Estimates, from a fitted model

# ML-estimated atomic volume Ω [Å³ per atom]; ML-estimated enthalpy of formation ΔH_f [eV/atom]
Sr2Fe2Se3O2 (space group P21/c), 20.5 -1.69
NdRhBi, 23.2 -0.83
Rb2Re3H3C3S4O6, 17.38 -0.98
Ba4Ga3S6F4, 22.1 -2.46
NaSr8B7O19, 13.07 -3.07
Ca3Ge4Rh4, 19.33 -0.79
NaSnF4, 14.24 -2.70
BaFeSi2O6, 13.35 -2.94
SrAlMg, 28.6 -0.18
ScAl2Br8 (space group Pbca), 32.7 -1.54
Co7Sb10Br8O18, 18.90 -1.25
HoAgSe2 (space group P21), 24.6 -1.36
KMgP2H5O9, 10.69 -2.05
Na3AsS2O2, 18.97 -1.42
Li2Na3InO4, 12.20 -1.84
V5As3, 14.62 -0.56
RbGa3Se8O21, 14.70 -1.29
Tb2GePd2, 20.3 -0.99
NdOs2Si2, 17.08 -0.70
SrGd2ZnO5, 13.67 -3.21
Mg2SiAg5B2 (space group P4/mbm), 15.04 -0.05
RbFeCuV2O8, 14.18 -2.05
Al2GePO3F7, 13.73 -3.05
BaZn2P2O7F2, 12.96 -2.76
Lu2Rb4Se5, 33.6 -1.72
La3CoPb, 29.9 -0.46
CuSrAl4O8, 12.65 -3.05
Li3HoCl6, 21.5 -2.31
VMoAu, 15.39 -0.05
In9O7Br2NS, 18.34 -1.35
CaHgH16I4O8, 14.34 -1.00
Na4Ga23, 20.6 -0.10